All results below come from a machine-learned surrogate that estimates what the named method would give; none is a calculation or measurement. Some random noise has been added.

Next is an interstitial F atom directly beside interstitial Au in SiGe, ordered as zinc blende (the real alloy is random), where ML-predicted HSE06 puts the pair binding energy (energy of the isolated neutral defects minus that of the neutral pair) at about 1.4 eV.
Within ML-predicted HSE06, the interstitial trapping energy for the dopant-decorated vacancy Se4V in germanium after capturing the H interstitial (remark: all defects neutral) comes to 0.9 eV.
Note that the ML-predicted HSE06 neutral binding energy (referenced to the two isolated neutral defects, positive if pairing is favoured) for interstitial Mn as a nearest neighbour of Ag occupying one Si site in silicon is about 2.14 eV.
With the ML-predicted HSE06 functional, the defect-defect binding energy for one Sb atom in place of a host Si atom and interstitial Nb on neighbouring sites in SiGe (remark: all defects neutral) works out to about -0.04 eV.
